ML estimates for real and hypothetical materials.

[ML-r2SCAN] Ru4FeIn6Zr5Li3 (space group P2, monoclinic): Poisson ratio = 0.29
[ML-HSE06] V2Ca2BaO8 (space group R-3, rhombohedral), (01-15) facet, from the bulk band edges: electron affinity = 2.8 eV